A fitted model's guesses for real and hypothetical materials:

Compound; Space group; Case; Theory; Remark; Result
cubic InP(110)/cubic K₂S(110) interface, coincidence cell 3; -; -; ML-r²SCAN+rVV10 with HSE06 band edges; -; valence band lineup (InP measured from K₂S) 1.4 eV
Eu25FeO39; P1; -; ML-HSE06, on the structure from r²SCAN+U; -; ion-clamped dielectric constant 4.1
ZrNbB2; Amm2; -; ML-DFT (r2SCAN); -; estimated band gap 0.0 eV
AsBePSi; Cc; substitutional N impurity at the As site, optimal growth conditions for forming the defect; ML-r²SCAN with HSE06 band edges; further charges may be stable; defect formation energy with EF halfway between the VBM and CBM 2.3 eV
B₂CrMo; I4₁md; paired Mo-on-B and B-on-Mo antisites, charge: 0; ML-DFT (r2SCAN); -; formation energy of a close antisite pair 5.5 eV
crystalline GaMoN₂ on top of Al₂O₃; -; -; ML-DFT (r2SCAN); a learned potential made the glass; work of separation W_sep without relaxation 1.6 J/m²
TiN(001) on Li-ended LiAlO2(101) (γ-LiAlO2 structure); -; -; ML-r²SCAN+rVV10; this method failed a lab check; ideal work of separation (W_sep) 1.1 J/m²
Ba₄Ga₄Se₃Sn; P4/nmm; -; ML-DFT (r2SCAN); -; shear modulus G 19 GPa
InGaSb (In fraction 0.4375)/InSb heterojunction, (001) orientation, at the in-plane lattice constant of In₀.₁₂₅Al₀.₈₇₅Sb; -; -; ML-HSE06 + SOC; this method failed a lab check; valence band lineup (In₀.₄₃₇₅Ga₀.₅₆₂₅Sb measured from InSb) -0.2 eV
amorphous Se69Ti31 oxide; -; -; an ML model of a learned potential; -; specific mass 3.8 g/cm³
GaMg₁₂Se₁₆Zn₃; R3m; -; ML-DFT (r2SCAN); -; bulk elastic modulus 51 GPa
Zr; P6/mmm; dilute Zn dopant; ML-DFT (r2SCAN); -; heat of solution with respect to the pure elemental solute -0.1 eV
amorphous Ge26Se74; -; -; ML-hybrid DFT (HSE06); a learned potential made the glass; estimated energy gap excluding band tails 2.4 eV
In₀.₈₁₂₅Ga₀.₁₈₇₅As₀.₆₂₅Sb₀.₃₇₅/InAsP (P fraction 0.125) heterojunction, (001) orientation, at the in-plane lattice constant of GaSb; -; -; ML-HSE06 + SOC; this method failed a lab check; valence band lineup (In₀.₈₁₂₅Ga₀.₁₈₇₅As₀.₆₂₅Sb₀.₃₇₅ measured from InAs₀.₈₇₅P₀.₁₂₅) 0.4 eV
two-layer CrCuP₂Se₆; -; -; ML-r²SCAN+rVV10; this method failed a lab check; interfacial work of separation 0.27 J/m²
hexagonal CrSb(0001) on top of hexagonal K₃Sb(0001), coincidence cell 4; -; -; ML-r²SCAN+rVV10 with HSE06 band edges; this method failed a lab check; Schottky barrier height for electrons -0.1 eV
TlAsSnS3; P21/m; -; ML-DFT (r2SCAN); -; effective mass of electrons 0.4 m₀
cubic CaO(100)/cubic Si(110) interface, coincidence cell 2; -; -; ML-r²SCAN+rVV10 with HSE06 band edges; -; valence band lineup (CaO measured from Si) -2.8 eV
Bi₄K₆S₁₃Sc₂Sn; P6₃; -; ML-r²SCAN+rVV10; -; effective mass of electrons 0.8 m₀
SiWZnLiOx glass (Si:W:Zn:Li = 45:21:19:15); -; -; ML-r²SCAN+rVV10; a learned potential made the glass; E 53 GPa
Si₃Ge covered by Mg₀.₉La₀.₁O₁.₀₅; -; -; ML-r²SCAN with hybrid band edges; "a learned potential made the glass; this method failed a lab check"; conduction band lineup (Mg₀.₉La₀.₁O₁.₀₅ measured from Si₃Ge) 1.8 eV
apatite-type O₂₄P₆SSr₁₀; -; evaluated at temperature T = 300 K; ML-DFT (r2SCAN); -; isotopically pure lattice thermal conductivity 1.0 W/(m·K)
ScAu on InP(110); -; -; ML-DFT (r2SCAN); -; interfacial energy per unit area (γ_int) -0.3 J/m²
single-layer MoSe₂ covered by Ca₀.₈Si₀.₂O₁.₂; -; -; ML-r²SCAN with hybrid band edges; "a learned potential made the glass; this method failed a lab check"; conduction band lineup (Ca₀.₈Si₀.₂O₁.₂ measured from MoSe₂) 3.1 eV